| Compound | Symmetry | System | Method | Remark | Result |
|---|---|---|---|---|---|
| HfVSi2O6 | C2/c | - | ML-r²SCAN+U+rVV10 | - | bulk modulus 141 GPa |
| amorphous GaSbTeSe (atomic ratio Ga:Sb:Te:Se = 13:25:10:52) | - | - | ML-r²SCAN+rVV10 | a learned potential made the glass | formation energy -0.28 eV atom⁻¹ |
| Zr2SiO6 | P2/c | - | ML-DFT-r2SCAN | - | average linear thermal expansion coefficient at room temperature 5.3 10⁻⁶/K |
| Ni5AlSb | P4/mmm | - | ML-DFT-HSE06 | - | estimated band gap Eg 0.00 eV |
| amorphous Hf77Al17O6 oxide | - | - | ML-r²SCAN with HSE06's shift | a learned potential made the glass; this method failed a lab check | estimated optical band gap (Tauc) 5.57 eV |
| In0.1875Ga0.8125As/In0.375Al0.625As0.25P0.75 on Ge(001) | - | - | ML-HSE06 with spin–orbit coupling | this method failed a lab check | Ev(In0.1875Ga0.8125As) - Ev(In0.375Al0.625As0.25P0.75) 0.71 eV |
| Li7Sc8Cu8WGa6Al | R3m | - | ML-DFT-PBEsol | - | estimated band gap Eg 0.00 eV |
| amorphous Ta20.6Hf5.1Si4.2O70.1 | - | - | ML-r²SCAN+rVV10 | a learned potential made the glass | formation energy -3.12 eV atom⁻¹ |
| AlSb/AlAsSb (93.75% Sb) heterojunction, strained to Al0.25Ga0.75As (001) | - | - | ML-HSE06 with spin–orbit coupling | this method failed a lab check | Ev(AlSb) - Ev(AlAs0.0625Sb0.9375) 0.06 eV |
| TaAsN2O | P4/ncc | - | ML-r²SCAN+rVV10 | - | hole mass 0.52 m0 |
| CdZnTe2(001) covered by Au3In | - | - | ML-DFT-r2SCAN | - | energy per unit interface area 0.38 J m⁻² |
| Mg2Si(111) on GaP(111)A, coincidence cell 3 | - | - | ML-r²SCAN+rVV10 with HSE06 band edges | - | Ev(Mg2Si) - Ev(GaP) 0.38 eV |
| Cu2Ni9P8S3 | P63/mmc | - | ML-DFT-r2SCAN | - | estimated band gap Eg 0.00 eV |
| amorphous Al55Mo36Ti9 oxide | - | - | ML-r²SCAN+rVV10 | a learned potential made the glass | formation energy -2.81 eV atom⁻¹ |
| Be2SnO4 | R-3 | - | ML-r²SCAN, quasi-harmonic to first order | - | αV/3 at room temperature (r2SCAN) 2.7 10⁻⁶/K |
| Tl4ZrTi2O8 | C2/m | (001) surface, from the bulk band edges | ML-DFT-HSE06 | - | ionisation energy 5.39 eV |